{"compound": "amorphous W67Ir29N4", "method": "ML-r²SCAN", "remark": "a learned potential made the glass", "formation energy per atom [eV atom⁻¹]": 0.16}